{"formula": "film of Zn(0001) on ZnO(11−20) (wurtzite type)", "xc": "ML-r2SCAN+rVV10", "remark": "this method failed a lab check", "work of separation W_sep [J m⁻²]": 0.95}
{"formula": "Ag(111) on RuSi(110) (caesium chloride structure)", "xc": "ML-r2SCAN+rVV10", "remark": "this method failed a lab check", "work of separation W_sep [J m⁻²]": 2.35}
{"formula": "Sn(100) on NbSi2(11−21) (C40 structure)", "xc": "ML-r2SCAN+rVV10", "remark": "this method failed a lab check", "work of separation W_sep [J m⁻²]": 1.74}
{"formula": "film of Ti(0001) on MoSi-terminated Mo3Si(001) (A15 type)", "xc": "ML-r2SCAN+rVV10", "remark": "this method failed a lab check", "work of separation W_sep [J m⁻²]": 4.73}
{"formula": "film of Pt(111) on WO2(100) (tugarinovite type)", "xc": "ML-r2SCAN+rVV10", "remark": "this method failed a lab check", "work of separation W_sep [J m⁻²]": 2.09}
{"formula": "TiN(001) on ZrO2-ended BaZrO3(001) (cubic perovskite structure)", "xc": "ML-r2SCAN+rVV10", "remark": "this method failed a lab check", "work of separation W_sep [J m⁻²]": 1.40}
{"formula": "Rh(111) on Li2O(110) (antifluorite structure)", "xc": "ML-r2SCAN+rVV10", "remark": "this method failed a lab check", "work of separation W_sep [J m⁻²]": 1.29}
{"formula": "film of Cu(111) on LiNbO3(11−20) (lithium niobate type)", "xc": "ML-r2SCAN+rVV10", "remark": "this method failed a lab check", "work of separation W_sep [J m⁻²]": 0.87}
{"formula": "film of Rh(001) on Sr-terminated SrMoO3(001) (cubic perovskite type)", "xc": "ML-r2SCAN+rVV10", "remark": "this method failed a lab check", "work of separation W_sep [J m⁻²]": 1.80}
{"formula": "film of Cu(001) on VN(001) (rock salt type)", "xc": "ML-r2SCAN+rVV10", "remark": "this method failed a lab check", "work of separation W_sep [J m⁻²]": 1.88}
{"formula": "film of K(110) on SrMoO3(110) (cubic perovskite type)", "xc": "ML-r2SCAN+rVV10", "remark": "this method failed a lab check", "work of separation W_sep [J m⁻²]": 0.93}
{"formula": "film of Al(111) on NaTaO3(010) (orthorhombic perovskite type)", "xc": "ML-r2SCAN+rVV10", "remark": "this method failed a lab check", "work of separation W_sep [J m⁻²]": 0.65}
{"formula": "film of Na(110) on La2SiO5(100) (X1 oxyorthosilicate type)", "xc": "ML-r2SCAN+rVV10", "remark": "this method failed a lab check", "work of separation W_sep [J m⁻²]": 0.65}
{"formula": "film of Re(0001) on Na2O(111) (antifluorite type)", "xc": "ML-r2SCAN+rVV10", "remark": "this method failed a lab check", "work of separation W_sep [J m⁻²]": 0.60}
{"formula": "CuPd(110) on BeAl2O4(100) (olivine structure)", "xc": "ML-r2SCAN+rVV10", "remark": "this method failed a lab check", "work of separation W_sep [J m⁻²]": 1.68}
{"formula": "film of Pd(111) on TaN(001) (rock salt structure)", "xc": "ML-r2SCAN+rVV10", "remark": "this method failed a lab check", "work of separation W_sep [J m⁻²]": 3.77}
{"formula": "film of Zr(0001) on Pt2Si(100) (ThH2 type)", "xc": "ML-r2SCAN+rVV10", "remark": "this method failed a lab check", "work of separation W_sep [J m⁻²]": 4.36}
{"formula": "film of Cu(001) on NiGe(210) (MnP type)", "xc": "ML-r2SCAN+rVV10", "remark": "this method failed a lab check", "work of separation W_sep [J m⁻²]": 2.64}
{"formula": "film of Re(0001) on C-terminated W2C(110) (ζ-Fe2N type)", "xc": "ML-r2SCAN+rVV10", "remark": "this method failed a lab check", "work of separation W_sep [J m⁻²]": 4.26}
{"formula": "Mg(0001) on Ga2O3(11−20) (corundum structure)", "xc": "ML-r2SCAN+rVV10", "remark": "this method failed a lab check", "work of separation W_sep [J m⁻²]": 1.85}
{"formula": "film of Pt(111) on WO2(111) (tugarinovite type)", "xc": "ML-r2SCAN+rVV10", "remark": "this method failed a lab check", "work of separation W_sep [J m⁻²]": 2.13}
{"formula": "CuPd(110) on Ti-ended CaTiO3(010) (orthorhombic perovskite structure)", "xc": "ML-r2SCAN+rVV10", "remark": "this method failed a lab check", "work of separation W_sep [J m⁻²]": 1.31}
{"formula": "Mg(0001) on N-ended TaN(10−12) (tungsten carbide structure)", "xc": "ML-r2SCAN+rVV10", "remark": "this method failed a lab check", "work of separation W_sep [J m⁻²]": 2.03}